# Surrogate-model predictions for known or invented materials (not simulated directly)

compound	space group	functional	electron effective mass [electron masses]
ordered Sb$_{2}$Te$_{1.5}$Se$_{1.5}$	Cm, #8	ML-HSE06 + spin-orbit coupling	0.166
C$_{14}$H$_{13}$AgClN$_{5}$O$_{4}$	P2$_{1}$/m, #11	ML-r2SCAN+rVV10	5.5
C12H6N2O3	P-1	ML-r2SCAN+rVV10	5.9
BeIrSbTe$_{2}$	Pca2$_{1}$, #29	ML-r2SCAN+rVV10	0.74
K3SmCo4WO12	Imm2	ML-r2SCAN+U	2.05
KTlCdSnS4	I222	ML-r2SCAN+rVV10	0.71
NaNbS6	Cc	ML-r2SCAN	3.7
Zn3Al2(HPO3)6	R-3	ML-r2SCAN	0.96
NaHgBO$_{3}$	P-1, #2	ML-r2SCAN	0.71
C$_{8}$H$_{7}$CuF$_{3}$N$_{4}$O$_{4}$Te	Cc, #9	ML-r2SCAN+rVV10	22.2
Cr$_{2}$Hg$_{2}$BrClO$_{12}$	P-1, #2	ML-r2SCAN	7.7
SrMn$_{3}$NiO$_{8}$	R-3m, #166	ML-r2SCAN+U	2.03